Approximate values from a learned model for possibly hypothetical materials.

ML-DFT (r2SCAN) gives Sc3Al5O12 [P1] a constant-volume specific heat capacity at 298 K of 0.74 J/g·K.
ML-r2SCAN+rVV10 gives FeZnMnSiSe₄ [I4̄] a constant-volume specific heat capacity at 298 K of 0.36 J/g·K.
ML-DFT (r2SCAN) gives K₈Cu₇NiTe₈ [P6₃/mmc] a constant-volume specific heat capacity at 298 K of 0.32 J/g·K.
ML-DFT (r2SCAN) gives Na₆LaOs₃F₂₄ [P3̄] a constant-volume specific heat capacity at 298 K of 0.55 J/g·K.
ML-r2SCAN+rVV10 gives Zr3TiS8 [R-3m] a constant-volume specific heat capacity at 298 K of 0.46 J/g·K.
ML-DFT (r2SCAN) predicts that YPO₃ [R3m] has a constant-volume specific heat capacity at 298 K of 0.55 J/g·K.
ML-DFT (r2SCAN) predicts that Sc3Al3Fe12Co2B9 [P63mc] has a constant-volume specific heat capacity at 298 K of 0.52 J/g·K.
ML-DFT (r2SCAN) predicts that Ba₃Sc₂₄Co₁₈Ge₂Pb₆ [I4/mmm] has a constant-volume specific heat capacity at 298 K of 0.31 J/g·K.
ML-DFT (r2SCAN) gives AgZnInSe₃ [Cc] a constant-volume specific heat capacity at 298 K of 0.27 J/g·K.
ML-DFT (r2SCAN) gives Sr₃Ca₃U₂N₈ [P2/c] a constant-volume specific heat capacity at 298 K of 0.35 J/g·K.
ML-DFT (r2SCAN) predicts that BaAg2O4 [I-4] has a constant-volume specific heat capacity at 298 K of 0.34 J/g·K.
ML-r2SCAN+rVV10 predicts that AgAlP2S6 [C2] has a constant-volume specific heat capacity at 298 K of 0.55 J/g·K.